Learned estimates of DFT results for real and hypothetical materials (not first-principles results)

Fr2Tl3AgP12 in P-1 | ML-G0W0 with spin-orbit coupling | estimated E_gap 1.49 eV